Crystal; Symmetry; Functional; net magnetic moment μ [μB per atom]
Cu4Sc9O20; I41/a; ML-r2SCAN+U; 0.008